Output of a DFT surrogate

ML-r²SCAN run on Mn5In3Sn2Pt21 (P4/mmm) finished: plasma frequency = 3.40 eV
ML-r²SCAN run on Ti2VZn17InPb2 (P3m1) finished: plasma frequency = 2.91 eV
ML-r²SCAN run on Ca2Pt5Si2 (P4/mmm) finished: plasma frequency = 3.80 eV
ML-r²SCAN run on Hf4ZrN5 (R-3m) finished: plasma frequency = 8.11 eV
ML-r²SCAN run on LaYBe2Au4 (Pmm2) finished: plasma frequency = 4.44 eV
ML-r²SCAN run on Ba2IrTeO6 (R-3) finished: plasma frequency = 1.39 eV
ML-r²SCAN run on Th2HfC2Se2 (I4/mmm) finished: plasma frequency = 1.56 eV
ML-r²SCAN run on SrScAu2 (P4/mmm) finished: plasma frequency = 5.02 eV